These calculated values have been blurred a little, so none is exact

m-HfO2, C_O substitution next to a Li_i interstitial; approximate HSE06; association energy for C_O(-1) + Li_i(+1) → C_O–Li_i(0): 0.71 eV
alpha-quartz SiO2 in P3221, interstitial F with the Al-on-Si substitution as its nearest neighbour; approximate HSE06 (remark: Al_Si–F_i can rearrange into a lower defect; F_i can rearrange into a lower defect); binding energy for Al_Si(-1) + F_i(0) → Al_Si–F_i(-1): 0.87 eV